Surrogate-model predictions

Formula  Space group  Case  Theory  Remark  Result
monoclinic HfO2  P21/c  Ti on Hf's site next to W on Hf's site  surrogate DFT-HSE06  -  binding energy of the complex (> 0 is attractive) for Ti_Hf⁰ + W_Hf⁰ -> (Ti_Hf-W_Hf)⁰ 0.12 eV
wurtzite GaN  P63mc  Ag on Ga's site next to S on N's site  surrogate DFT-HSE06  shallow levels aren't counted  donor ionization energy (0/+1) 2.77 eV
sapphire (aluminium oxide)  -  O self-interstitial next to the Al vacancy (O_i–V_Al)  estimated DFT-HSE06  shallow levels aren't counted  (+2/+3) defect level above the top of the valence band 0.22 eV
4H-carborundum  P63mc  Si-site Sc next to C-site O (Sc_Si–O_C)  ML-predicted DFT-HSE06  -  binding energy of the complex (> 0 is attractive) for neutral defects 3.86 eV